Formula & Symmetry & Case & Theory & Remark & Result \\
\hline
Nb4Al4O11 & Pm & - & ML-r2SCAN and PBEsol & - & clamped-ion dielectric permittivity ε(∞) 8.3 \\
Si$_{0.375}$Ge$_{0.625}$/Ni heterojunction, coherently strained to (110)-oriented Si & - & - & ML-HSE06 + spin-orbit coupling & this method failed a lab check & VBO (Si$_{0.375}$Ge$_{0.625}$ − Ni) 0.69 eV \\
ZnCrTi(PO$_4$)$_3$ & #161 & (11$\bar{2}$3) surface plane & ML-r2SCAN+U & - & specific surface energy 1.05 J m⁻² \\
ZrS$_3$(001) [P2$_1$/m]/GaN(10$\bar{1}$0) [P6$_3$mc] & - & - & ML-r2SCAN+rVV10 with HSE06 band edges & - & VBO (ZrS$_3$ − GaN) -0.54 eV \\
Ti2AlN on SiGe(110) & - & - & ML-r2SCAN with HSE06 band edges & this method failed a lab check & n-type Schottky barrier height 0.54 eV \\
HfNiPt & #189 & - & ML-DFT-r2SCAN & - & formation energy per atom -0.83 eV per atom \\
Ga$_3$Sb$_2$H$_{15}$C$_{13}$O$_7$ & #7 & - & ML-r2SCAN+rVV10 & - & effective hole mass 3.7 m₀ \\
CdS(10$\bar{1}$0)/VPd$_3$ interface & - & - & ML-r2SCAN with HSE06 band edges & this method failed a lab check & n-type Schottky barrier height 0.24 eV \\
Ac$_3$ScO$_6$ & #36 & - & ML-r2SCAN, with HSE06's ε∞ & - & static dielectric constant ε$_0$ 16.3 \\
SrAgP(0001) [P6$_3$/mmc]/ScCl$_3$(0001) [R$\bar{3}$] & - & - & ML-r2SCAN+rVV10 with HSE06 band edges & - & VBO (SrAgP − ScCl$_3$) 4.26 eV \\
HoReAgSe$_3$O & #1 & antisite Se on the Re sublattice & ML-DFT-HSE06 & further charges may be stable; 4f levels left out & acceptor level (0/-) above E$_v$ 0.57 eV \\
Sr$_4$AlNbO$_8$ & #14 & La-for-Sr substitution & ML-DFT-HSE06 & further charges may be stable & donor level (+/0) above E$_v$ 4.04 eV \\